Estimates for ideal, clean interfaces

P6₃/mmc Mo₂GaC(0001)/Pnma MgB₄(001) junction; ML-estimated r²SCAN+rVV10 (remark: this method failed a lab check: work of separation); W_sep 5.32 J/m^2
I-4 Zr₃Te(110)/Cmc2₁ Ag₅SbS₄(010) junction; ML-estimated r²SCAN+rVV10 (remark: this method failed a lab check: work of separation); W_sep 3.77 J/m^2
P6₃/mmc Ti₂AlC(0001)/Fd-3m ZrW₂(110) junction; ML-estimated r²SCAN+rVV10; W_sep 4.42 J/m^2
Fd-3m LaRh₂(110)/P-4m2 Si₃Ge(112) [diamond structure (110)] junction; ML-estimated r²SCAN+rVV10 (remark: this method failed a lab check: work of separation); W_sep 3.57 J/m^2
Cmcm YSi(001) on Pm-3m ZrRh3(100); ML-estimated r²SCAN+rVV10; W_sep 4.13 J/m^2
I4/mcm Hf₂Ge(211)/Fm-3m Ir(100) junction; ML-estimated r²SCAN+rVV10; W_sep 5.71 J/m^2
Im-3m Nb(100)/P2₁2₁2₁ As₂O₅(100) junction; ML-estimated r²SCAN+rVV10 (remark: this method failed a lab check: work of separation); W_sep 4.02 J/m^2
Pmmn CuTe(001)/P-62m Pt₂Ge(11-21) junction; ML-estimated r²SCAN+rVV10; W_sep 0.83 J/m^2